Machine-learning estimates, not calculations

Formula & Method & Remark & Result \\
\hline
Pm-3m SrHg(110) on Fm-3m HoAs(100) & ML-estimated r2SCAN+rVV10 & - & work per unit area to separate the interface into two free surfaces 1.2 J/m2 \\
Pm-3m TiTc(100) on I4/mmm Sr3Ti2O7(001) & ML-estimated r2SCAN+rVV10 & this method failed a lab check: work of separation & work per unit area to separate the interface into two free surfaces 1.44 J/m2 \\
Pm-3m Ti3AlC(110) on Fm-3m TbAs(100) & ML-estimated r2SCAN+rVV10 & - & work per unit area to separate the interface into two free surfaces 2.62 J/m2 \\
P63mc PbI2(0001) on Fm-3m Rb2Te(111) & ML-estimated r2SCAN+rVV10 & - & work per unit area to separate the interface into two free surfaces 0.16 J/m2 \\
Cmcm Pd3Te2(010) on Fd-3m Ge(110) & ML-estimated r2SCAN+rVV10 & this method failed a lab check: work of separation & work per unit area to separate the interface into two free surfaces 1.83 J/m2 \\
I41/amd Sn(110) on Fm-3m GeTe(111) & ML-estimated r2SCAN+rVV10 & this method failed a lab check: work of separation & work per unit area to separate the interface into two free surfaces 0.68 J/m2 \\
P63/mmc TaS2(0001) on P63/mmc AuSn(10-10) & ML-estimated r2SCAN+rVV10 & - & work per unit area to separate the interface into two free surfaces 0.9 J/m2 \\
Zr(0001) bonded to aluminium diboride-structured MgB2(10−11) & ML-estimated r2SCAN+rVV10 & this method has passed no lab check, and failed one on pairs that react & reversible work per unit area to separate the interface into two free surfaces 3.93 J/m2 \\